ML estimates for known or invented materials (not simulated directly).

We ran ML-r2SCAN+rVV10 on PaSeSBr [Aea2, #41] and found that its m<sub>e</sub>* is 10.0 m0.

When the Hg–Nb antisite pair in Hg<sub>2</sub>Nb<sub>2</sub>O<sub>7</sub> [Fd-3m, #227] (charge: 0) is calculated with ML-r²SCAN, the total energy change on exchanging the positions of two nearby atoms is 1.73 eV.

When Cs<sub>2</sub>SnCl<sub>6</sub>(110) (Fm-3m) deposited on K<sub>3</sub>AuO(110) (Pm-3m) is calculated with ML-r2SCAN+rVV10 (remark: this method failed a lab check), the ideal work of separation is 0.50 J/m^2.

We ran ML-r2SCAN+rVV10 with HSE06 band edges on As<sub>2</sub>Te<sub>3</sub>(100) (C2/m) covered by Ta(110) (Im-3m) (remark: this method failed a lab check) and found that its E<sub>c</sub> − E<sub>F</sub> at the interface is 0.27 eV.